Provenance: each value below was estimated by a machine-learned model emulating the named method, and none was calculated or measured. Some random noise has been added.

For the K(110)/TiC(110) (rock salt structure) interface with O at 4.2 atoms per nm² (remark: this method has passed no lab check, and failed one on pairs that react), ML-estimated r2SCAN+rVV10 gives the work of adhesion (energy per area to part the interface into relaxed surfaces, leaving the impurity where the energy is lower) as about 1.69 J/m2.
For reference, the ML-estimated r2SCAN bulk-to-interface transfer energy (dopant energy at the best interface site minus that in the semiconductor) for NiSi on Ge(110) with one Li atom in an interstitial position at the interface (remark: an idealized interface) is -0.8 eV.
With ML-estimated r2SCAN, the solute segregation energy (energy with the dopant at its preferred interface site less that with it in the semiconductor) for substitutional C on the Ge site at the interface of Ge(111) with an overlayer of Nb (bcc) (remark: an idealized interface) is -1.3 eV.
In the ML-estimated HSE06 description of the Ni_i defect and Se substituting for Si in adjacent positions in the SiGe (F-43m) lattice, the association energy (energy released on pairing, with all species neutral) is about 0.76 eV.
Entry for an overlayer of Sc(0001) on VB(111) (CrB structure) with 11.4 atoms/nm² of O at the buried interface (remark: not checked against measurements): ML-estimated r2SCAN interfacial work of separation = about 2.24 J/m².
